Output of a DFT surrogate for real and hypothetical materials (not first-principles results)

crystal	space group	method	smallest principal Drude plasma energy ħω_p [eV]
Al1 Cu2 Sr2 Zn1	Ibam	ML-r²SCAN	2.38
Al4 Mo1 Pt4 Zr3	Pm	ML-r²SCAN	1.64